Crystal  Symmetry  Functional  Energy separation ΔE to the next valence band [eV]
ScSm3O6  R-3  ML-r²SCAN  0.00
Na3Ta3O6(BO3)2  P-62m  ML-r²SCAN  0.00
AlHfNbO6  P-31c  ML-r²SCAN  0.03
CaGeB2Se6  Pnnm  ML-r²SCAN  0.00
PdRb2Br2F4  I4/mmm  ML-r²SCAN  0.01
C9H19PMg4O5  Cc  ML-r2SCAN+rVV10  0.01
La5Al8B3O24  P1  ML-r²SCAN  0.01
K4NaCl5  C2/m  ML-r2SCAN+rVV10  0.00
CsKUS4  P-3  ML-r2SCAN+rVV10  0.09
Ti8NiBa7O24  I4mm  ML-r²SCAN  0.01
MoTb2Sr3O9  P-3m1  ML-r²SCAN  0.01
Ca3B2O6  Pnnm  ML-r²SCAN  0.00
Ca3OsS5  I4/mcm  ML-r2SCAN+rVV10  0.10
Ca(SH)Br  P63mc  ML-r2SCAN+rVV10  0.00
RhSr6P2Cl3  C2/m  ML-r2SCAN+rVV10  0.00
CsBr4Cl  I4_1/amd  ML-r2SCAN+rVV10  0.00
C6H6ONbI  P2_1  ML-r2SCAN+rVV10  0.00
C10H16MgO14  P2/m  ML-r2SCAN+rVV10  0.06
Nd3Si2O8Br  C2/c  ML-r²SCAN  0.01
IrCs2O2Br4  I4/mmm  ML-r2SCAN+rVV10  0.44
SeBr3I  P1  ML-r2SCAN+rVV10  0.06
NaBiBrO3Cl3  P2_1/c  ML-r²SCAN  0.00
MgSe  I4/m  ML-r2SCAN+rVV10  0.05
RbScC2O6  R-3  ML-r²SCAN  0.03
Sn2Ta2K2NO10  Pmmn  ML-r2SCAN+rVV10  0.01
Nb2Te3O11  P2_12_12  ML-r²SCAN  0.00
KRb5Al4Br6Cl4  I4/m  ML-r2SCAN+rVV10  0.20
Sn3In4O12  P1  ML-r²SCAN  0.01
Sc2AtBrO2  P-1  ML-r2SCAN+rVV10  0.22
AlGa3S6  Cmc2_1  ML-r2SCAN+rVV10  0.01
Ag6Ge2O7  C2/m  ML-r²SCAN  0.07
Al3CsTe5  P2_1/c  ML-r2SCAN+rVV10  0.00